Properties predicted by machine learning for real and hypothetical materials:

Pu3Mn3AsIrO20 (space group C2/c); ML-r2SCAN; intraband plasma frequency: 0.69 eV
Si<sub>1−x</sub>Ge<sub>x</sub> (x = 0.59375)/Si<sub>1−x</sub>Ge<sub>x</sub> (x = 0.21875), pseudomorphic on Si<sub>0.03125</sub>Ge<sub>0.96875</sub>(001); ML-HSE06 with spin–orbit coupling (remark: this method failed a lab check); conduction-band offset (Si<sub>0.78125</sub>Ge<sub>0.21875</sub> minus Si<sub>0.40625</sub>Ge<sub>0.59375</sub>): -0.36 eV
ZnGa2Te3S (space group P1); ML-r2SCAN+rVV10; rigidity modulus: 23.9 GPa
Ta<sub>2</sub>Nb<sub>3</sub>O<sub>11</sub>Cl<sub>2</sub> (space group No. 38); ML-r2SCAN+D4; E<sub>f</sub>: -2.80 eV atom⁻¹